Estimated by a model fitted to DFT

## monoclinic HfO2 (P21/c), interstitial Co next to interstitial Mn
ML-estimated hybrid DFT (HSE06) results
remark: shallow levels aren't counted
triple donor level (2+/3+) below Ec: 3.22 eV

## N4 Si3 (P63/m), interstitial vanadium diffusion, β-phase, triply positive
ML-predicted hybrid DFT (HSE06) results
migration barrier: 0.75 eV